Estimates for ideal, clean interfaces

According to ML-estimated r2SCAN+rVV10, a LaGa₂ (101̄1) (P6/mmm)/NbSe₂ (0001) (P6₃/mmc) stack has a W_sep of 1.44 J/m2. At the ML-estimated r2SCAN+rVV10 level, a MoO₂ (010) (P2₁/c)/TaO₂ (101) (P4₂/mnm) stack shows a W_sep of 2.01 J/m2. According to ML-estimated r2SCAN+rVV10, NiAl(110) on ZrO2(−111) (baddeleyite structure) (remark: this method failed a lab check: a work of adhesion's change between two substrates) has a W_sep of 1.01 J/m2. According to ML-estimated r2SCAN+rVV10, a MgCl₂ (0001) (P3̄m1)/SrMg₂Bi₂ (0001) (P3̄m1) stack has a W_sep of 0.18 J/m2. At the ML-estimated r2SCAN+rVV10 level, a VRh₃ (110) (Pm3̄m)/Zr₂Se (100) (Pnnm) stack shows a W_sep of 3.09 J/m2. At the ML-estimated r2SCAN+rVV10 level, a MgPd (110) (Pm3̄m)/YSe (100) (Fm3̄m) stack shows a W_sep of 1.29 J/m2. According to ML-estimated r2SCAN+rVV10, a V₂AlC (0001) (P6₃/mmc)/Pt₂Ge (101̄1) (P6̄2m) stack has a W_sep of 4.77 J/m2. According to ML-estimated r2SCAN+rVV10, a SrAl₄O₇ (001) (C2/c)/ScPtSb (110) (F4̄3m) stack has a W_sep of 1.88 J/m2. According to ML-estimated r2SCAN+rVV10, P6/mmm ScB2(11-20) on Pnma Sr2Sn(001) (remark: this method failed a lab check: work of separation) has a W_sep of 1.54 J/m2. According to ML-estimated r2SCAN+rVV10, an Ag₂F (101̄0) (P3̄m1)/Sc₃InN (110) (Pm3̄m) stack has a W_sep of 3.49 J/m2. At the ML-estimated r2SCAN+rVV10 level, a PdCoO₂ (011̄2) (R3̄m)/MoTe₂ (0001) (P6₃/mmc) stack (remark: this method failed a lab check: work of separation) shows a W_sep of 0.69 J/m2. At the ML-estimated r2SCAN+rVV10 level, a Pt₃Ge (211) (I4/mcm)/NbN (101̄1) (P6̄m2) stack shows a W_sep of 3.96 J/m2. According to ML-estimated r2SCAN+rVV10, a Ba₂SnO₄ (001) (I4/mmm)/CdS (100) (F4̄3m) stack has a W_sep of 0.83 J/m2. At the ML-estimated r2SCAN+rVV10 level, a NbC (100) (Fm3̄m)/PbF₄ (001) (I4/mmm) stack (remark: this method failed a lab check: work of separation) shows a W_sep of 2.33 J/m2. At the ML-estimated r2SCAN+rVV10 level, an YP (100) (Fm3̄m)/LiH (100) (Fm3̄m) stack (remark: this method failed a lab check: work of separation) shows a W_sep of 0.44 J/m2. At the ML-estimated r2SCAN+rVV10 level, CeO₂ (110) covered by Ni (111) (remark: this method failed a lab check: a work of adhesion's change between two substrates) shows a W_sep of 1.65 J/m2. According to ML-estimated r2SCAN+rVV10, an YScO₃ (001) (Pnma)/InGaP₂ (112) (P4̄m2) [zincblende (110)] stack has a W_sep of 1.52 J/m2. According to ML-estimated r2SCAN+rVV10, Im-3m Nb(100) on P63/mmc Ti2AlN(0001) has a W_sep of 3.98 J/m2. At the ML-estimated r2SCAN+rVV10 level, a TiAlN₂ (001) (P4/mmm) [rock salt (100)]/TaO₂ (100) (P4₂/mnm) stack shows a W_sep of 2.19 J/m2. At the ML-estimated r2SCAN+rVV10 level, an IrO₂ (110) (P4₂/mnm)/TiAl (110) (P4/mmm) stack shows a W_sep of 4.72 J/m2. According to ML-estimated r2SCAN+rVV10, an YScO₃ (100) (Pnma)/ZnGeAs₂ (110) (I4̄2d) stack has a W_sep of 1.15 J/m2. At the ML-estimated r2SCAN+rVV10 level, Im-3m Li(100) on Pm-3m TbZn(100) shows a W_sep of 1.77 J/m2. According to ML-estimated r2SCAN+rVV10, C2/m CoGe(100) on R-3m Bi4Se3(0001) has a W_sep of 0.87 J/m2. At the ML-estimated r2SCAN+rVV10 level, a TiAl (101) (P4/mmm)/CaAg (001) (Cmcm) stack shows a W_sep of 1.94 J/m2.